Surrogate-model predictions

## Pm-3n Nb3Ge(110) on P63mc CdSe(11-20)
ML-estimated r²SCAN+rVV10 results
remark: this method failed a lab check: work of separation
work of separation: 2.02 J/m^2

## P4132 Mo3Al2C(100) on I4/mmm Ca4Sb2O(001)
ML-estimated r²SCAN+rVV10 results
remark: this method failed a lab check: work of separation
work of separation: 1.78 J/m^2

## ScF3(110)/TiPtGe(100) junction
ML-estimated r²SCAN+rVV10 results
work of separation: 1.07 J/m^2

## SiTe2(10-10)/MoSe2(0001) junction
ML-estimated r²SCAN+rVV10 results
remark: this method failed a lab check: work of separation
work of separation: 0.22 J/m^2

## P4/nmm ZrS(001) on P4/nmm ZrSiSe(001)
ML-estimated r²SCAN+rVV10 results
work of separation: 1.09 J/m^2

## Nb3B2(100)/MgPd(110) junction
ML-estimated r²SCAN+rVV10 results
work of separation: 2.8 J/m^2

## PrB6(111)/BaZrO3(100) junction
ML-estimated r²SCAN+rVV10 results
remark: this method failed a lab check: work of separation
work of separation: 1.1 J/m^2

## Pt(100)/Tc(10-11) junction
ML-estimated r²SCAN+rVV10 results
work of separation: 5.64 J/m^2

## HfMo2(111)/ScNbO4(010) junction
ML-estimated r²SCAN+rVV10 results
remark: this method failed a lab check: work of separation
work of separation: 2.27 J/m^2

## NaBr(100)/PdP2O6(010) junction
ML-estimated r²SCAN+rVV10 results
work of separation: 0.27 J/m^2

## I4/mcm Mo5Si3(101) on R-3c Zr3O(10-11)
ML-estimated r²SCAN+rVV10 results
work of separation: 3.74 J/m^2

## RbLuSe2(0001)/KNdS2(0001) junction
ML-estimated r²SCAN+rVV10 results
work of separation: 1.18 J/m^2

## Mo3B2(201)/Sr2NI(10-14) junction
ML-estimated r²SCAN+rVV10 results
remark: this method failed a lab check: work of separation
work of separation: 1.21 J/m^2

## Be(0001) on MnP-structured PtSi(011)
ML-estimated r²SCAN+rVV10 results
remark: this method has passed no lab check, and failed one on pairs that react
work of separation: 2.13 J/m^2

## LaTe(100)/Sr3V2O8(01-12) junction
ML-estimated r²SCAN+rVV10 results
remark: this method failed a lab check: work of separation
work of separation: 0.91 J/m^2

## Pd4Se(001)/TiAl3(001) junction
ML-estimated r²SCAN+rVV10 results
work of separation: 5 J/m^2

## VNi3(001)/TiAl3(001) junction
ML-estimated r²SCAN+rVV10 results
work of separation: 4.71 J/m^2

## Ir(111)/Ta2C(01-11) junction
ML-estimated r²SCAN+rVV10 results
work of separation: 5.06 J/m^2

## MgBr2(0001)/InF3(0001) junction
ML-estimated r²SCAN+rVV10 results
work of separation: 0.18 J/m^2

## TeO2(110)/CaMoO4(112) junction
ML-estimated r²SCAN+rVV10 results
work of separation: 0.64 J/m^2

## Sr2SnS4(010)/orthorhombic perovskite BaTiO3(010) junction
ML-estimated r²SCAN+rVV10 results
work of separation: 1.07 J/m^2

## Cu(100)/Cu3Au(110) junction
ML-estimated r²SCAN+rVV10 results
work of separation: 3.46 J/m^2

## Ta3B2(110)/MgPd(110) junction
ML-estimated r²SCAN+rVV10 results
work of separation: 3.73 J/m^2

## NiTe2(0001)/PtCoO2(11-20) junction
ML-estimated r²SCAN+rVV10 results
work of separation: 1.42 J/m^2